Estimates, from a fitted model

Columns: ML-estimated band gap [electron volts]; ML-estimated T_m [kelvins]
Pr2Mn3Sb4Se12, 0.75, 1100
Sr2BeMoO6, 2.61, 1900
In4P3As, 1.14, 1300
Li5InSe4, 2.90, 1300
Mg2Sb2O5, 3.61, 1300
Pr(HF)(FeF4)2F, 3.76, 830
SiS0.8Te0.2, 1.46, 1000
RbGd0.98La0.02SiS4, 3.77, 1400
Ge2Te3, 1.02, 690
Gd2CoTiO6 [P21/c], 1.95, 2100
BaErAgTe3, 1.44, 1400
CsAu0.92Cu0.08I3, 1.06, 740
NdCO4, 6.05, 1500
Ba6In2SnSe11, 2.07, 1400
Cd4As2Cl3, 1.91, 890
Ba2Bi6Zn2O13, 2.53, 1200